Q: What does ML-r2SCAN+rVV10 give for amorphous Zn55Ge24Mg14Al7 oxide (remark: a learned potential made the glass)?
A: The Young's modulus E is 92 GPa.

Task: estimate the ML-DFT (r2SCAN) result for the (10-11) surface of CuPt [R-3m, #166].
Answer: workfunction 5.1 eV

Task: estimate the ML-DFT (r2SCAN) result for melt-quenched amorphous Al<sub>19.4</sub>Sn<sub>13.4</sub>Ga<sub>4.5</sub>O<sub>62.7</sub> (remark: a learned potential made the glass).
Answer: static dielectric constant ε<sub>0</sub> 11

Task: estimate the ML-DFT (r2SCAN) result for the (211) surface of ZrMg2Zn [Fm-3m].
Answer: workfunction 3.7 eV

Q: What does ML-DFT (r2SCAN) give for Zn<sub>4</sub>RbAs<sub>3</sub> [R-3m, #166]?
A: The estimated energy gap is 0.2 eV.

Q: What does ML-r2SCAN+rVV10 give for melt-quenched amorphous W<sub>14.5</sub>Hf<sub>14</sub>O<sub>71.5</sub> (remark: a learned potential made the glass)?
A: The per-atom formation energy is -2.8 eV/atom.

Task: estimate the ML-DFT (r2SCAN) result for the (121) surface of USm<sub>2</sub>Se<sub>5</sub> [Pnma, #62] (remark: 4f levels left out).
Answer: ionization potential (IP) 4.8 eV

Task: estimate the ML-HSE06, on the structure from r2SCAN+U result for WFe<sub>7</sub>Mn<sub>8</sub>O<sub>24</sub> [P-1, #2].
Answer: electronic contribution to the relative permittivity at the HSE06 level 6.3